Values estimated by a neural network for real and hypothetical materials (not simulated directly).

crystal; space group; case; theory; remark; result
Sb3S2; C2/m; interstitial S, in the growth that favours it most; ML-r2SCAN with HSE06 band edges; further charges may be stable; formation energy with the Fermi level at midgap 0.90 eV
zirconium trialuminide (ZrAl3); #139; (103) face; ML-r2SCAN; -; F adsorption energy (r2SCAN) -2.03 eV